Q: What does ML-r2SCAN meta-GGA give for Zn₄MgAl₄ [I4/mmm]?
A: The ratio of bulk to shear moduli (K/G) is 3.51.

Task: estimate the ML-r2SCAN meta-GGA result for Ba₂Dy₃Si₇ [P-62m].
Answer: ratio of bulk to shear moduli (K/G) 1.60

Task: estimate the ML-r2SCAN meta-GGA result for CaLa6Zn2 [C2/m].
Answer: ratio of bulk to shear moduli (K/G) 1.73

Task: estimate the ML-r2SCAN+rVV10 result for C₁₈H₈N₄Bi₂O₂ [C2/m].
Answer: ratio of bulk to shear moduli (K/G) 2.43

Q: What does ML-r2SCAN meta-GGA give for TaBe₂Nb₅Ir [Cmmm]?
A: The ratio of bulk to shear moduli (K/G) is 2.72.

Q: What does ML-r2SCAN+U give for CeCr(AsO₄)₂ [P3]?
A: The ratio of bulk to shear moduli (K/G) is 2.45.

Q: What does ML-r2SCAN+U+rVV10 give for ZnV₂F₁₂ [P-1]?
A: The ratio of bulk to shear moduli (K/G) is 1.47.

Q: What does ML-r2SCAN meta-GGA give for Pb₃SnTi₂O₉ [Cm]?
A: The ratio of bulk to shear moduli (K/G) is 2.27.

Q: What does ML-r2SCAN+U give for BaMnF₇ [P2₁/c]?
A: The ratio of bulk to shear moduli (K/G) is 2.35.

Task: estimate the ML-r2SCAN meta-GGA result for La₂Pt₄As₃ [I-4m2].
Answer: ratio of bulk to shear moduli (K/G) 3.76

Q: What does ML-r2SCAN meta-GGA give for Mg₂VBRh₄ [Imm2]?
A: The ratio of bulk to shear moduli (K/G) is 2.25.

Task: estimate the ML-r2SCAN meta-GGA result for Au₃NiRhPdAl₃ [P-4m2].
Answer: ratio of bulk to shear moduli (K/G) 4.23

Task: estimate the ML-r2SCAN meta-GGA result for V₃Sb₂Se₆ [P6₃/mcm].
Answer: ratio of bulk to shear moduli (K/G) 1.91

Q: What does ML-r2SCAN meta-GGA give for La₂Pt₃GeAl₄ [P-4m2]?
A: The ratio of bulk to shear moduli (K/G) is 3.93.

Task: estimate the ML-r2SCAN meta-GGA result for MgSc2ZrN4 [P2/m].
Answer: ratio of bulk to shear moduli (K/G) 1.31

Task: estimate the ML-r2SCAN meta-GGA result for Sc8Si5Ge [I-4].
Answer: ratio of bulk to shear moduli (K/G) 1.57

Task: estimate the ML-r2SCAN meta-GGA result for Ca₂LaGeN [P4/mmm].
Answer: ratio of bulk to shear moduli (K/G) 1.26

Task: estimate the ML-r2SCAN meta-GGA result for SrCa₄Sc₂Ti₆Rh₁₀ [P4/mmm].
Answer: ratio of bulk to shear moduli (K/G) 2.08

Q: What does ML-r2SCAN meta-GGA give for ScNi₂Sb₂ [P-3m1]?
A: The ratio of bulk to shear moduli (K/G) is 2.92.

Task: estimate the ML-r2SCAN meta-GGA result for Sc₆TiP₂ [P-62m].
Answer: ratio of bulk to shear moduli (K/G) 1.57

Q: What does ML-r2SCAN meta-GGA give for Pt2AgZn [P4/mmm]?
A: The ratio of bulk to shear moduli (K/G) is 3.24.

Task: estimate the ML-r2SCAN meta-GGA result for Ca2As2O7 [C2/c].
Answer: ratio of bulk to shear moduli (K/G) 2.10

Q: What does ML-r2SCAN meta-GGA give for CeNbAl [Pnma]?
A: The ratio of bulk to shear moduli (K/G) is 2.12.

Q: What does ML-r2SCAN meta-GGA give for Li₂Mn₄Pd₅Pt₅ [P-31m]?
A: The ratio of bulk to shear moduli (K/G) is 2.71.

Q: What does ML-r2SCAN meta-GGA give for Mn₂₃Si₆ [Fm-3m]?
A: The ratio of bulk to shear moduli (K/G) is 1.37.

Task: estimate the ML-r2SCAN meta-GGA result for Y₄AlGa₆Mo₃ [Cmmm].
Answer: ratio of bulk to shear moduli (K/G) 1.73

Q: What does ML-r2SCAN meta-GGA give for NiPtRh [P4/nmm]?
A: The ratio of bulk to shear moduli (K/G) is 2.14.

Q: What does ML-r2SCAN meta-GGA give for BaSr₄O₅ [P-1]?
A: The ratio of bulk to shear moduli (K/G) is 1.67.

Task: estimate the ML-r2SCAN meta-GGA result for Rh2PdCa4 [I4/mmm].
Answer: ratio of bulk to shear moduli (K/G) 2.30

Q: What does ML-r2SCAN+rVV10 give for Sr2Si3S8 [R-3m]?
A: The ratio of bulk to shear moduli (K/G) is 3.09.

Task: estimate the ML-r2SCAN meta-GGA result for CoLu₂Pt [P4mm].
Answer: ratio of bulk to shear moduli (K/G) 2.08

Q: What does ML-r2SCAN meta-GGA give for Ge3Sb4 [Pm]?
A: The ratio of bulk to shear moduli (K/G) is 1.50.